Task: estimate the ML-r2SCAN meta-GGA result for Cs2K2IrO4 in C2/m.
Answer: cohesive energy per atom with spin-orbit coupling (SOC) 3.68 eV atom⁻¹

Q: What does ML-r2SCAN meta-GGA give for Mg5Au5Sn2 in C2/m?
A: The plasma frequency along the direction where it is lowest is 5.37 eV.

Q: What does ML-r2SCAN, against HSE06's band edges give for Sr replacing Bi in BiSiBO5 in P31?
A: The depth of the defect's deepest level from the nearer band edge is 1.01 eV.

Task: estimate the ML-r2SCAN+U shifted to the HSE06 gap result for Sc3(P2O7)2 in P21/c.
Answer: optical absorption edge at 1 μm⁻¹ (direct transitions only) 1.11 eV

Task: estimate the ML-r2SCAN shifted to the HSE06 gap result for LaNiClO6 in P-3m1.
Answer: long-wavelength Δn 0.029

Q: What does ML-r2SCAN meta-GGA give for Zr2P in Pnma?
A: The spectral width of the hyperbolic regime is 0.000 eV.

Q: What does ML-r2SCAN+rVV10 give for La8PTe4S3 in R-3m?
A: The energy of formation including the spin-orbit interaction is -2.09 eV atom⁻¹.

Q: What does ML-r2SCAN meta-GGA give for ScBi3O6 in R-3?
A: The single-crystal elastic constant C44 is 37.6 GPa.

Task: estimate the ML-r2SCAN+rVV10 shifted to the HSE06 gap result for Se14H10O4 in P2/c.
Answer: ideal solar cell efficiency for a 0.5 μm thick absorber with direct absorption only 18.9 %

Q: What does ML-r2SCAN meta-GGA give for Y6InSb2S3 in C2/m?
A: The maximum plasma energy ħω_p is 3.11 eV.

Q: What does ML-r2SCAN meta-GGA give for Sc5Ru4Ir in P-6m2?
A: The net magnetization is 0.000 μB/atom.

Task: estimate the ML-r2SCAN+rVV10 shifted to the HSE06 gap result for C22H28Cl2O6 in P-1.
Answer: optical absorption edge at 10 μm⁻¹ (direct transitions only) 4.33 eV

Task: estimate the ML-r2SCAN meta-GGA result for Ba2Mg4Sn3Sb in P-4m2 (remark: probably metallic, and in good metals electrons carry most of the heat).
Answer: minimum lattice contribution to the thermal conductivity 0.495 W/mK

Q: What does ML-r2SCAN meta-GGA give for CaNiPdIn5 in Imm2?
A: The ε_2^inter(0.5 eV) is 49.

Task: estimate the ML-r2SCAN meta-GGA result for Zr3Ti2Cu3 in Immm.
Answer: Fermi velocity v_F (rms) 2.56 ×10⁵ m/s

Task: estimate the ML-r2SCAN meta-GGA result for CaFeMgP in P4/nmm.
Answer: maximum local spin magnetic moment μ_spin within a sphere 2.40 μB

Task: estimate the ML-r2SCAN+rVV10 result for NbMoMn3P5 in P3m1.
Answer: E_coh per atom 4.81 eV atom⁻¹

Q: What does ML-r2SCAN meta-GGA give for BaCuGaP2 in Cccm?
A: The vibrational contribution to the free energy at 200 K is 7.0 meV/atom.

Task: estimate the ML-r2SCAN meta-GGA result for Ca3(BiH4)3(BiO3) in Cmc21.
Answer: intensity of the strongest IR band 4538 km/mol

Task: estimate the ML-r2SCAN+rVV10 result for PbBiS3Cl in C2/m.
Answer: vibrational contribution to the free energy at 100 K 20.9 meV/atom

Task: estimate the ML-r2SCAN meta-GGA result for Sm3AgO2S3 in Pnma.
Answer: strongest IR peak position 300 cm^-1

Task: estimate the ML-r2SCAN shifted to the HSE06 gap result for Zn3Ta2O8 in C2/m.
Answer: ideal solar cell efficiency for a 0.5 μm thick absorber with direct absorption only 0.1 %

Q: What does ML-r2SCAN+U+rVV10 give for K3NaMnBr6 in R-3c?
A: The spacing of the two lowest conduction bands in the spin channel of the CBM is 0.00 eV.

Task: estimate the ML-r2SCAN meta-GGA result for ordered Zr0.75Ti0.25Tc in Cmmm.
Answer: single-crystal elastic constant C12 124 GPa